# Output of a DFT surrogate for known or invented materials

When P vacancy in Ag3Sn2Si3P6 (I-43m) is calculated with ML-HSE06 hybrid DFT (remark: further charges may be stable), the (-1/0) thermodynamic transition level above the valence band edge is 0.01 eV.
We ran ML-r2SCAN+rVV10 on monolayer BiOI on IrO2(110) and found that its unrelaxed work of separation W_sep is 0.72 J/m2.
When FeMgDyCeB8 (No. 6) is calculated with ML-DFT (PBEsol) (remark: 4f levels left out), the estimated energy band gap is 0.00 eV.
We ran ML-r2SCAN meta-GGA on La5Ga7Fe2Ge3Au6 (No. 129) and found that its bulk resistivity at room temperature is 86 μΩ cm.